Approximate values from a learned model for possibly hypothetical materials (not simulated directly).

crystal; space group; functional; remark; result
AuC2PZr4; Cmcm, No. 63; ML-r²SCAN; -; estimated E_gap 0.0 eV
AlOsRe; I4mm, No. 107; ML-r²SCAN; -; G-modulus 155 GPa
Ca4Cu2Si; P4/mmm, No. 123; ML-r²SCAN; -; enthalpy of formation -0.2 eV atom⁻¹
NaPr2OsO6; P21/c; ML-r²SCAN; -; static dielectric constant ε_0 17
Nb(110) on TaN-terminated ε-TaN-structured TaN(0001); -; ML-r²SCAN+rVV10; this method failed a lab check; ideal work of separation 4.5 J m⁻²
RbSO3F; P212121; ML-r²SCAN+rVV10; -; average electron effective mass 0.6 m_e
hexagonal AuSn(0001) contact to trirutile ZnSb2O6(100); -; ML-r²SCAN+rVV10 with HSE06 band edges; this method failed a lab check; Schottky barrier Φ_n -0.3 eV
Cs2MgSeSr2Te3; F222, No. 22; ML-r²SCAN; -; r2SCAN-calculated ε_inf 4.3
tetragonal KN3(001)/trigonal HfS2(0001) junction; -; ML-r²SCAN+rVV10; this method failed a lab check; ideal work of separation 0.2 J m⁻²
As2Ca2Ge; Cmc21, No. 36; ML-r²SCAN; -; average electron effective mass 0.3 m_e
H2ORb4; Cmmm, No. 65; ML-r²SCAN+rVV10; without LO-TO splitting; top zone-centre optical mode 960 cm^-1
β-Al0.75In0.5Ga0.75O3/β-AlGaO3 on β-Al0.5Ga1.5O3(001); -; an ML model of a dielectric-dependent hybrid+SOC; this method failed a lab check; conduction band offset of β-AlGaO3 with respect to β-Al0.75In0.5Ga0.75O3 0.9 eV
Li3YCo2Zr2N6; Cm; ML-r²SCAN; -; G-modulus 96 GPa
bilayer TaCrSe3; -; ML-r²SCAN+rVV10; this method failed a lab check; W_sep 0.34 J m⁻²
HfN on O-terminated diamond(001); -; ML-r²SCAN; -; interface energy E_int -5.0 J m⁻²
Zn0.0625Cd0.0625Mg0.875S/SiGe (Ge fraction 0.875) heterojunction on GaSb(001); -; ML-HSE06+SOC; this method failed a lab check; valence band offset of Zn0.0625Cd0.0625Mg0.875S with respect to Si0.125Ge0.875 -2.2 eV